Surrogate-model predictions

Within estimated HSE06, the F_P-Si_Ga pair in cubic GaP (remark: shallow levels aren't counted) is found to have a position of the +2/+1 level above the VBM of 0.58 eV.

Sc on the Si sublattice directly beside a single O atom replacing C in 4H-SiC was studied in ML-estimated HSE06 (remark: shallow levels aren't counted), where its 0/-1 level relative to the VBM equals 2.76 eV.

Within ML-HSE06, the Zr_Hf-Cr_i complex in monoclinic HfO2 (remark: shallow levels aren't counted) is found to have a ε(0/-1) above the valence band maximum of 4.83 eV.

Within ML-HSE06, Br on O's site next to Mg on Hf's site in zircon-type HfSiO4 (remark: shallow levels aren't counted) is found to have a transition level above valence band (+1/0) of 0.76 eV.

Nb on Al's site next to W on Al's site in α-Al2O3 was studied in ML-estimated HSE06 (remark: shallow levels aren't counted), where its transition level for +4/+3 relative to the VBM equals 2.48 eV.

P on the O sublattice immediately neighbouring F substituting for O in monoclinic ZrO2 was studied in ML-predicted HSE06 (remark: shallow levels aren't counted), where its thermodynamic charge transition level (+4/+3) from the valence band equals 2.3 eV.

Within ML-estimated HSE06, a single Y atom replacing Si paired with one Ge atom in place of a host Zr atom at nearest-neighbour distance in zircon, ZrSiO4 (remark: shallow levels aren't counted) is found to have a E(+2/+1) − E_VBM of 0.07 eV.

Within ML-estimated HSE06, the nearest-neighbour pair of Be at a site normally held by Ga and substitutional Sc on the Ga site in beta-Ga2O3 (remark: shallow levels aren't counted) is found to have a ε(+1/0) above the valence band maximum of 0.61 eV.

Within estimated HSE06, a vacancy left by a missing Te atom immediately neighbouring a single Te vacancy in zinc-blende ZnTe (remark: shallow levels aren't counted) is found to have a transition level above valence band (+2/0) of 1.07 eV.

Fe occupying one Sc site in the first coordination shell of W substituting for Sc in bixbyite Sc2O3 was studied in ML-predicted HSE06 (remark: shallow levels aren't counted), where its location of ε(+2/+1) above the valence band edge equals 2.85 eV.

Within ML-HSE06, a single Ag atom replacing Al directly beside the P-on-Al substitution in rhombohedral LaAlO3 (remark: shallow levels aren't counted) is found to have a 0/-2 ionization level above the VBM of 4.69 eV.

An interstitial Li atom paired with one N atom in place of a host O atom at nearest-neighbour distance in bixbyite Y2O3 was studied in surrogate HSE06 (remark: shallow levels aren't counted), where its thermodynamic charge transition level (+3/+1) from the valence band equals 1.47 eV.

Sr at a site normally held by Ca immediately neighbouring one Ta atom in place of a host Ca atom in fluorite CaF2 was studied in ML-predicted HSE06 (remark: shallow levels aren't counted), where its ε(-2/-3) above the valence band maximum equals 9.38 eV.

Within ML-HSE06, F on Se's site next to Re on Zn's site in zinc-blende ZnSe (remark: shallow levels aren't counted) is found to have a position of the +1/0 level above the VBM of 1.69 eV.

Within ML-predicted HSE06, the first-neighbour pair formed by Ti at a site normally held by In and one F atom in place of a host P atom in zinc-blende InP (remark: shallow levels aren't counted) is found to have a ε(+2/+1) referenced to the valence band edge of 0.58 eV.

Interstitial Cl and a single Sb atom replacing Ge side by side in rutile GeO2 was studied in surrogate HSE06 (remark: shallow levels aren't counted), where its energy of the +2/0 transition above the valence band top equals 2.54 eV.

C replacing a N atom paired with P on the Al site in wurtzite AlN (P63mc) was studied in ML-HSE06 (remark: shallow levels aren't counted), where its thermodynamic charge transition level (+2/+1) from the valence band equals 0.11 eV.

Within estimated HSE06, the N_i defect and Y on the B sublattice on neighbouring sites in BN (F-43m) (remark: shallow levels aren't counted) is found to have a thermodynamic charge transition level (0/-1) from the valence band of 3.09 eV.

Within ML-HSE06, the O_As-Li_i pair in zinc-blende GaAs (F-43m) (remark: shallow levels aren't counted) is found to have a E(+2/0) − E_VBM of 0.46 eV.

A Na_Hf substitution paired with P substituting for Hf in Hf0.5Zr0.5O2 in hafnia's polar orthorhombic form, with Hf and Zr in alternate (001) planes was studied in ML-HSE06 (remark: shallow levels aren't counted), where its ε(+1/0) − E_V equals 0.9 eV.

Within surrogate HSE06, interstitial Ga next to interstitial Ga in wurtzite GaN (remark: shallow levels aren't counted) is found to have a +2/+1 ionization level above the VBM of 2.78 eV.

Within ML-estimated HSE06, As on Ge's site next to I on Ge's site in diamond-cubic Ge (Fd-3m) (remark: shallow levels aren't counted) is found to have a (+1/0) level measured from the valence band maximum of 0.61 eV.

Within ML-predicted HSE06, the first-neighbour pair formed by Mg at a site normally held by W and the O_i defect in 2H-WSe2 (P63/mmc) (remark: shallow levels aren't counted) is found to have a thermodynamic -1/-2 level above the valence band of 0.84 eV.

Cd on Si's site next to K on Si's site in α-quartz SiO2 was studied in ML-HSE06 (remark: shallow levels aren't counted), where its ε(-2/-3) − E_V equals 4.01 eV.

A nitrogen atom occupying an oxygen site beside lanthanum substituting for magnesium in rock-salt MgO was studied in estimated HSE06 (remark: shallow levels aren't counted), where its ε(+4/+2) referenced to the valence band edge equals 0.04 eV.

The 1NN complex of substitutional C on the O site with a single C atom replacing O in wurtzite ZnO (P63mc) was studied in surrogate HSE06 (remark: shallow levels aren't counted), where its 0/-1 charge-state transition energy above the VBM equals 2.46 eV.

The first-neighbour pair formed by the Ag_Si substitutional defect and interstitial Cr in diamond cubic Si (Fd-3m) was studied in ML-predicted HSE06 (remark: shallow levels aren't counted), where its thermodynamic 0/-1 level above the valence band equals 0.89 eV.

Within surrogate HSE06, an O_i interstitial beside Zr at an Al site in zinc-blende AlAs (F-43m) (remark: shallow levels aren't counted) is found to have a ε(+1/0) − E_V of 1.82 eV.

Ca on In's site next to a vacancy of O in bixbyite In2O3 was studied in ML-estimated HSE06 (remark: shallow levels aren't counted), where its +2/+1 level, VBM-referenced equals 0.07 eV.

Within estimated HSE06, the Ca_Sn substitutional defect adjacent to one In atom in place of a host Sn atom in rutile SnO2 (P42/mnm) (remark: shallow levels aren't counted) is found to have a ε(0/-1) referenced to the valence band edge of 0.97 eV.

The P_Si-Cr_i pair in β-Si3N4 (P63/m) was studied in ML-estimated HSE06 (remark: shallow levels aren't counted), where its -1/-2 charge-state transition energy above the VBM equals 4.96 eV.

A nearest-neighbor pair of tungsten at a zinc site and a Ge_Ga substitution in InGaZnO4 (P2/m) (an ordered alloy) was studied in estimated HSE06 (remark: shallow levels aren't counted), where its location of ε(+4/+3) above the valence band edge equals 1.78 eV.